Formula & Theory & Interface dipole [eV] \\
\hline
orthorhombic ZnO$_{2}$H$_{2}$(001)/rhombohedral InF$_{3}$(0001) interface & ML-r2SCAN+rVV10 & -0.62 \\
cubic GeTe(100)/cubic Rb$_{2}$S(111) interface & ML-r2SCAN+rVV10 & 1.40 \\
hexagonal YInO$_{3}$(10$\bar{1}$0)/tetragonal MgH$_{2}$(110) interface & ML-r2SCAN+rVV10 & -1.15 \\
cubic AlAs(111)B/tetragonal Ca$_{4}$P$_{2}$O(001) interface & ML-r2SCAN+rVV10 & 1.63 \\